{"compound": "La2Mg2Ta9Nb9Au2", "space_group": "I-4m2", "method": "ML-r2SCAN", "predicted band gap [eV]": 0.0}
{"compound": "Cu2SiTe2S", "space_group": "Cmc21", "method": "ML-r2SCAN", "ion-clamped dielectric constant": 12}